Crystal & Space group & Functional & Result \\
\hline
Li6MgMn6Sn2O18 & Pc & ML-GW (G0W0 from r2SCAN) & predicted smallest valence-to-conduction band separation at the same k-point 2.4 eV \\
Al3Au3Y2 & C2/m & ML-DFT (r2SCAN) & mean atomic volume 20 A^3/atom \\
BaCa2BSb5O13 & P-1 & ML-DFT (r2SCAN) & predicted slope of the minimum direct gap vs. ln(V/V_0) 3.0 eV \\
Ag2Mg4AcAlS8 & Cmmm & ML-DFT (r2SCAN) & E 91 GPa \\
InAlWO6 & P-31c & ML-DFT (r2SCAN) & density of states effective mass of holes 9 m₀ \\
Cd2ZnCrN4 & I-42m & ML-DFT (r2SCAN) & polaron effective mass m*_p (electron) 0.6 m₀ \\
Sr2GeNbO6 & I4/m & ML-r2SCAN+U shifted to the HSE06 gap & Δn(λ → ∞) 0.06 \\
KAcTeS & R3m & ML-r2SCAN+rVV10 & in-plane (ab) hole effective mass 0.8 m₀ \\
AlVO4 & C2/m & ML-r2SCAN+U & vibrational free energy F_vib at T = 298 K 69 meV per atom \\
CdGa2Se4 & Fd-3m & ML-r2SCAN+SOC & r2SCAN+SOC band gap 0.8 eV \\
V2Mo2O11 & Pmmn & ML-hybrid DFT (HSE06) & predicted E_g^SOC 2.5 eV \\
Cu5Zn2Si & I4/mmm & ML-DFT (r2SCAN) & reflectance at 550 nm 62 % \\